Rough figures, taken from calculations and perturbed at random

2H-AlN, C on the N site paired with Li substituting for Al / approximate HSE06 (remark: C_N–Li_Al(+5) can rearrange into a lower defect; C_N–Li_Al(+5) may not be converged; C_N–Li_Al(+4) can rearrange into a lower defect; C_N–Li_Al(+4) may not be converged; C_N–Li_Al can rearrange into a lower defect) / thermodynamic +5/+4 level above the valence band 0.5 eV